Ge0.8Sn0.2's room-temperature ML-estimated elastic constant C11 is 106 GPa. Bear in mind that PdOs4P12 has an ML-estimated elastic constant C11 of 328 gigapascals.